Estimated by a model fitted to DFT

ML-predicted r²SCAN+rVV10 run on corundum-structured In2O3 (01−12) with a Pb (001) overlayer (remark: this method failed a lab check: a work of adhesion's change between two substrates) finished: reversible work per unit area to separate the interface into two free surfaces = 0.92 J/m²
ML-predicted r²SCAN+rVV10 run on Immm Rb2PtS2(001) on Pnma Ca2Si(001) finished: work per unit area to separate the interface into two free surfaces = 0.5 J/m²
ML-predicted r²SCAN+rVV10 run on hexagonal Pr (0001)/cubic Si (100) (remark: this method failed a lab check: work of separation) finished: work per unit area to separate the interface into two free surfaces = 2.78 J/m²
ML-predicted r²SCAN+rVV10 run on orthorhombic FeAl3Si2 (001)/cubic YSe (100) finished: work per unit area to separate the interface into two free surfaces = 1.81 J/m²
ML-predicted r²SCAN+rVV10 run on tetragonal PdHg (110)/monoclinic TiO (001) finished: work per unit area to separate the interface into two free surfaces = 1.93 J/m²
ML-predicted r²SCAN+rVV10 run on δ-NbN (100)/trigonal CaO2H2 (0001) (remark: this method failed a lab check: work of separation) finished: work per unit area to separate the interface into two free surfaces = 0.69 J/m²
ML-predicted r²SCAN+rVV10 run on I41/amd Mg2NF(101) on Pbcm TlF(001) finished: work per unit area to separate the interface into two free surfaces = 0.73 J/m²
ML-predicted r²SCAN+rVV10 run on hexagonal Mg (10-10)/tetragonal MnIr (101) finished: work per unit area to separate the interface into two free surfaces = 2.69 J/m²
ML-predicted r²SCAN+rVV10 run on cubic SrMg (100)/tetragonal WSi2 (101) finished: work per unit area to separate the interface into two free surfaces = 2.52 J/m²
ML-predicted r²SCAN+rVV10 run on Fd-3m YIr2(100) on P63/mmc AuSn(0001) finished: work per unit area to separate the interface into two free surfaces = 3.29 J/m²
ML-predicted r²SCAN+rVV10 run on tetragonal PaAs2 (001)/C15 YRh2 (100) finished: work per unit area to separate the interface into two free surfaces = 2.69 J/m²
ML-predicted r²SCAN+rVV10 run on P3121 BaZnO2(10-12) on R-3m CuCrO2(01-12) finished: work per unit area to separate the interface into two free surfaces = 1.54 J/m²
ML-predicted r²SCAN+rVV10 run on tetragonal ZnP2 (001)/orthorhombic Si2CN4 (100) finished: work per unit area to separate the interface into two free surfaces = 0.91 J/m²
ML-predicted r²SCAN+rVV10 run on P-4m2 HgCdTe2(001) [zincblende (100)] on I-4 BPO4(100) finished: work per unit area to separate the interface into two free surfaces = 0.21 J/m²
ML-predicted r²SCAN+rVV10 run on C2/m TaSb2(001) on I41md TaP(103) finished: work per unit area to separate the interface into two free surfaces = 2.73 J/m²
ML-predicted r²SCAN+rVV10 run on I-4 Ti3Ge(110) on Fd-3m YRh2(100) finished: work per unit area to separate the interface into two free surfaces = 3.69 J/m²
ML-predicted r²SCAN+rVV10 run on tetragonal WSi2 (101)/hexagonal YGa2 (0001) finished: work per unit area to separate the interface into two free surfaces = 3.01 J/m²
ML-predicted r²SCAN+rVV10 run on orthorhombic SrSn (010)/monoclinic MgWO4 (010) (remark: this method failed a lab check: work of separation) finished: work per unit area to separate the interface into two free surfaces = 0.99 J/m²
ML-predicted r²SCAN+rVV10 run on Heusler Co2MnGe (110)/cubic BaNbO3 (100) finished: work per unit area to separate the interface into two free surfaces = 2.27 J/m²
ML-predicted r²SCAN+rVV10 run on Cmcm NiB(111) on F-43m ZnTe(110) (remark: this method failed a lab check: work of separation) finished: work per unit area to separate the interface into two free surfaces = 0.77 J/m²
ML-predicted r²SCAN+rVV10 run on α-V3S (101)/tetragonal V5Si3 (101) finished: work per unit area to separate the interface into two free surfaces = 4.82 J/m²
ML-predicted r²SCAN+rVV10 run on orthorhombic Cu3Sn (001)/orthorhombic W2C (111) finished: work per unit area to separate the interface into two free surfaces = 3.29 J/m²
ML-predicted r²SCAN+rVV10 run on hexagonal WN (10-10)/cubic PbTe (100) (remark: this method failed a lab check: work of separation) finished: work per unit area to separate the interface into two free surfaces = 0.52 J/m²
ML-predicted r²SCAN+rVV10 run on orthorhombic ScSi (010)/cubic GaP (110) (remark: this method failed a lab check: work of separation) finished: work per unit area to separate the interface into two free surfaces = 1.63 J/m²
ML-predicted r²SCAN+rVV10 run on P-3m1 Ag2F(10-10) on I41/amd Mo2N(100) finished: work per unit area to separate the interface into two free surfaces = 2.12 J/m²
ML-predicted r²SCAN+rVV10 run on BaSO4 (100) with a K (110) overlayer (remark: this method failed a lab check: a work of adhesion's change between two substrates) finished: reversible work per unit area to separate the interface into two free surfaces = 0.79 J/m²
ML-predicted r²SCAN+rVV10 run on Ta3N5 (110) with a La (111) overlayer (remark: this method failed its lab check) finished: reversible work per unit area to separate the interface into two free surfaces = 2.22 J/m²
ML-predicted r²SCAN+rVV10 run on tetragonal TiAl (101)/cubic ScPt3 (111) finished: work per unit area to separate the interface into two free surfaces = 4.8 J/m²
ML-predicted r²SCAN+rVV10 run on rhombohedral Bi2Te3 (0001)/M'-GdTaO4 (001) finished: work per unit area to separate the interface into two free surfaces = 0.3 J/m²
ML-predicted r²SCAN+rVV10 run on orthorhombic IrGe (001)/cubic MnS (100) (remark: this method failed a lab check: work of separation) finished: work per unit area to separate the interface into two free surfaces = 1.11 J/m²
ML-predicted r²SCAN+rVV10 run on orthorhombic Cr3C2 (001)/monoclinic Ta6S (001) finished: work per unit area to separate the interface into two free surfaces = 4.72 J/m²
ML-predicted r²SCAN+rVV10 run on hexagonal Ta2AlC (0001)/tetragonal Sr2TiO4 (001) (remark: this method failed a lab check: work of separation) finished: work per unit area to separate the interface into two free surfaces = 1.37 J/m²